Estimates from a network trained on simulations for materials that may not exist (not simulated directly):

formula; space group; method; remark; result
glassy Te67Y33; -; ML-r2SCAN+rVV10; a learned potential made the glass; density ρ 5.46 g/cm3
Bi3PO7; P-1; ML-r²SCAN; -; electron band mass 0.86 m_0